Surrogate-model predictions

When the first-neighbour pair formed by an extra Li atom between lattice sites and a single C atom replacing Hf in monoclinic HfO2 (P21/c) is calculated with ML-HSE06, the energy gain upon C_Hf(+1) + Li_i(+1) → C_Hf–Li_i(+2) is 1.05 eV.